Surrogate-model predictions

wurtzite GaN, nearest-neighbour pair of F at an interstitial site and the Li_i defect by ML-predicted HSE06 -> neutral-state association energy 3.43 eV
zinc-blende ZnS, Y_Zn-Ni_i pair by estimated HSE06 (remark: shallow levels aren't counted) -> transition level above valence band (+1/-1) 3.11 eV